None of the values below was calculated or measured; each is a machine-learned estimate of what the named method would yield. Some random noise has been added.

What does estimated r²SCAN give for the bulk-to-interface transfer energy (dopant energy at the best interface site minus that in the semiconductor) of antimony on a host lattice site at the junction of Ti₂N (relaxed from COD 1100031) and Si(001) (remark: an idealized interface)? -0.6 eV.
Estimated r²SCAN | Os(0001)/anti-CdI2-structured Ta₂C(011̄2) with phosphorus at an areal density of 14.4 nm^-2 between film and substrate (remark: not checked against measurements) | relaxed separation work | 2.9 J m⁻²
Note that the estimated r2SCAN+rVV10 relaxed film-substrate work of separation for an overlayer of Cu(111) on anti-CdI2-structured Nb₂C(011̄1) with carbon at an areal density of 9.9 nm^-2 at the buried interface (remark: this method has passed no lab check, and failed one on pairs that react) is about 3.3 J m⁻².
Checked the estimated r2SCAN+rVV10 relaxed interfacial work of separation for Al₃Sc(111) on rhombohedral trifluoride-structured AlF₃(011̄2) with carbon at 2.1 atoms per nm² between them (remark: this method failed a lab check: a work of adhesion's change between two substrates) and got about 0.8 J m⁻².
The estimated r2SCAN+rVV10 value of the separation energy per unit area (after relaxation, impurity kept on the side that minimizes the energy) for a layer of Cu(001) on a substrate of TiO2-terminated cubic perovskite-structured BaTiO₃(001) with 5.0e14 hydrogen atoms per square centimetre sandwiched between them (remark: this method failed a lab check: a work of adhesion's change between two substrates) is 1.0 J m⁻².
Applied to cobalt at an interstitial site next to silicon-site arsenic (Co_{i}–As_{Si}) in zinc-blende GeSi (compositionally ordered alloy), estimated HSE06 gives the Eb (neutral pair from neutral constituents, energy cost of separating the pair) as about 0.5 eV.
If estimated r2SCAN+rVV10 is used for the interface between Ni(001) and SrO-terminated cubic perovskite-structured SrTiO₃(001) containing 4.0 atoms of magnesium per square nanometre (remark: this method failed a lab check: a work of adhesion's change between two substrates), the resulting relaxed adhesion energy (work per area to split the interface, minimized over which surface keeps the impurity) is about 1.49 J m⁻².
System: Hf incorporated on the Ge sublattice next to Y incorporated on the Ge sublattice in zinc-blende GeSi (chemically ordered alloy); functional: estimated HSE06; binding energy (positive if they attract) (between neutral defects): 2.28 eV.
Within the estimated HSE06 approximation, the association energy for neutral pair from neutral constituents (positive means attraction) for the Ag_i-V_Ga complex in CuAu-I ordered In0.5Ga0.5As (ordered mixed crystal) takes the value 2.7 eV.
[estimated r2SCAN+rVV10] The separation energy per unit area (after relaxation, impurity kept on the side that minimizes the energy) for Mg(0001) bonded to rhombohedral MoB2-structured MoB₂(101̄4) with 3.4 atoms of nitrogen per square nanometre in between (remark: this method has passed no lab check, and failed one on pairs that react) is 2.5 J m⁻².
Based on estimated HSE06, the Eb for neutral defects (positive means attraction) for an interstitial iron atom complexed with an interstitial vanadium atom in cubic ZnTe is estimated at 2.7 eV.
For the binding energy (neutral defects, energy released on pairing) of the vacancy-hydrogen pair (v_O–H_i) in HZO (HfZrO4) (Pc, an ordered alloy), estimated HSE06 yields 2.76 eV.
Next is the Sr(001)/orthorhombic perovskite-structured LaScO₃(100) stack with 5.8 atoms of fluorine per square nanometre between the layers (remark: this method failed a lab check: a work of adhesion's change between two substrates), where estimated r2SCAN+rVV10 puts the work of separation (relaxed separated slabs minus the joined interface, per unit area, with the impurity on its preferred side) at 1.03 J m⁻².
Going by estimated r²SCAN, the interface segregation energy (referenced to the dopant inside the semiconductor, negative if the best interface site attracts it) for an interface between TiPdGe and Si(001) containing boron on the Si sublattice (remark: an idealized interface) should be -0.6 eV.
Note on a Li–F defect pair (Li(i)–F(O)) in m-HfO2: pairing energy for neutral pair from neutral constituents (positive = bound) with estimated HSE06 is about 0.2 eV.
The table lists the estimated r²SCAN interface segregation energy for the Pd/Ge(001) heterointerface hosting beryllium on the Ge sublattice (remark: an idealized interface) as -1.0 eV.
